Predictions of a model fitted to DFT for real and hypothetical materials

Na in Ta at 750 K by ML-DFT (r2SCAN) -> ΔG_seg (bulk → GB) -1.00 eV
Mo-terminated MoC(0001) (tungsten carbide structure)/Rh(111) interface by ML-r2SCAN+rVV10 (remark: this method failed a lab check) -> W_sep 5.68 J m-2
YHf2GaNi6O13 (Pc, #7) by ML-r2SCAN+U -> B_0 183 GPa
Fr2Sn2O3 (P63/mmc, #194) by ML-DFT (r2SCAN) -> effective mass (holes) 0.62 m_e
Ca5Nb4O15 (P-3c1, #165), paired Nb-on-Ca and Ca-on-Nb antisites, charge: 0 by ML-DFT (r2SCAN) -> energy cost of swapping two nearby atoms 2.19 eV
WMoO6 (P21/c, #14) by ML-DFT (r2SCAN) -> effective mass (holes) 2.78 m_e
AlMoF6(110) surface (Fm-3m, #225), from the bulk band edges by ML-hybrid DFT (HSE06) -> E_vac − E_VBM 8.72 eV
Ti3V15Ni2O40 (P1, #1) by ML-hybrid DFT (HSE06) -> estimated band gap 1.63 eV
AgBe2GaTe4 (I-42m) by ML-DFT (r2SCAN) -> average lattice thermal conductivity κ_L at room temperature without isotope scattering (Boltzmann transport equation, r2SCAN) 7.0 W/m·K
La2GaSbO7 (Imma, #74) by ML-r2SCAN+rVV10 -> enthalpy of formation -2.82 eV per atom
In0.375Al0.375Ga0.25As/Si0.0625Ge0.90625Sn0.03125, coherently strained to (001)-oriented InAs by ML-HSE06 + SOC (remark: this method failed a lab check) -> hole barrier from In0.375Al0.375Ga0.25As into Si0.0625Ge0.90625Sn0.03125 -0.72 eV
β-In0.25Ga1.75O3/β-Al0.25In0.25Ga1.5O3 on β-Al0.25Ga1.75O3(010) by an ML model of a dielectric-dependent hybrid + SOC (remark: this method failed a lab check) -> electron barrier from β-In0.25Ga1.75O3 into β-Al0.25In0.25Ga1.5O3 0.23 eV